{"compound": "Ta4Cr3Mg", "space_group": "P4/mmm", "method": "ML-r²SCAN", "Debye temperature [K]": 319}
{"compound": "Ni9Te4", "space_group": "P21/c", "method": "ML-r²SCAN", "Debye temperature [K]": 298}
{"compound": "Rh2PtAu3", "space_group": "P4mm", "method": "ML-r²SCAN", "Debye temperature [K]": 225}
{"compound": "LiCo2F7", "space_group": "P21/c", "method": "ML-r²SCAN+U", "Debye temperature [K]": 441}
{"compound": "Ni3Zn2Zr", "space_group": "P4/mmm", "method": "ML-r²SCAN", "Debye temperature [K]": 316}
{"compound": "CaPd", "space_group": "Pnma", "method": "ML-r²SCAN", "Debye temperature [K]": 241}
{"compound": "Y2RhSn", "space_group": "P21/m", "method": "ML-r²SCAN", "Debye temperature [K]": 241}
{"compound": "Ba3RaBiO6", "space_group": "R-3", "method": "ML-r²SCAN", "Debye temperature [K]": 259}